CrCoBiNaO6 (P2_1) by ML-r2SCAN+U => electron DOS effective mass 5 mₑ
Li9Ag3As4 (I-42m) by ML-r2SCAN+rVV10 => electron DOS effective mass 0.21 mₑ
GeAs4Se7 (I4_1md) by ML-r²SCAN => electron DOS effective mass 0.6 mₑ
C10H6YNO2 (P-1) by ML-r2SCAN+rVV10 => electron DOS effective mass 6 mₑ
K3CaTa5Si3O21 (P1) by ML-r²SCAN => electron DOS effective mass 2.1 mₑ
Al2KNaBr8 (R-3) by ML-r2SCAN+rVV10 => electron DOS effective mass 0.4 mₑ
RhAlLu2O6 (Fm-3m) by ML-r²SCAN => electron DOS effective mass 4 mₑ
V2CdCs2O6Br2 (Cm) by ML-r²SCAN => electron DOS effective mass 15 mₑ
CeK2Br2F4 (C2/m) by ML-r2SCAN+rVV10 => electron DOS effective mass 45 mₑ
AlCdIO6 (P4_2nm) by ML-r²SCAN => electron DOS effective mass 0.3 mₑ
ZnBaAsF (P-1) by ML-r²SCAN => electron DOS effective mass 0.4 mₑ
C8H6Br2CuN2 (P-1) by ML-r2SCAN+rVV10 => electron DOS effective mass 12 mₑ
PuKF5 (P-1) by ML-r²SCAN => electron DOS effective mass 15 mₑ
TaMnGaGeO8 (P42nm) by ML-r²SCAN => electron DOS effective mass 1.9 mₑ
CdCu2GeSe2S2 (Fmm2) by ML-r²SCAN => electron DOS effective mass 0.10 mₑ
BaCaSnZrO6 (F-43m) by ML-r²SCAN => electron DOS effective mass 0.7 mₑ
C6H5O2N (P-1) by ML-r²SCAN => electron DOS effective mass 5 mₑ
Sn3Ag6Mn3Te4S8 (P1) by ML-r²SCAN => electron DOS effective mass 0.22 mₑ
GaBiO3 (C2/c) by ML-r²SCAN => electron DOS effective mass 0.7 mₑ
LaNiB2O6 (R-3) by ML-r2SCAN+U => electron DOS effective mass 3 mₑ
C20H18P4 (P-1) by ML-r2SCAN+rVV10 => electron DOS effective mass 4 mₑ
ZrTiO6 (Pm) by ML-r2SCAN+rVV10 => electron DOS effective mass 4 mₑ
CuBrF (Pmmn) by ML-r2SCAN+rVV10 => electron DOS effective mass 11 mₑ
Ba3ZnCr2Fe4O14 (Cmcm) by ML-r2SCAN+U => electron DOS effective mass 10 mₑ
ThMnSe3 (Cmcm) by ML-r²SCAN => electron DOS effective mass 1.1 mₑ
RbAtBr4 (I4/mcm) by ML-r2SCAN+rVV10 => electron DOS effective mass 2.1 mₑ
CsLiCeI3Br3 (P-31c) by ML-r2SCAN+rVV10 => electron DOS effective mass 39 mₑ
AgZn2LaTe4 (I-42m) by ML-r2SCAN+rVV10 => electron DOS effective mass 0.25 mₑ
Ac2Sr29O32 (C2/m) by ML-r²SCAN => electron DOS effective mass 0.6 mₑ
Ti3NiZn2O9 (P-3) by ML-r²SCAN => electron DOS effective mass 8 mₑ
Mn3CrY4O12 (P-1) by ML-r2SCAN+U => electron DOS effective mass 2.1 mₑ
YLaFr2Te4 (P2/m) by ML-r2SCAN+rVV10 => electron DOS effective mass 0.9 mₑ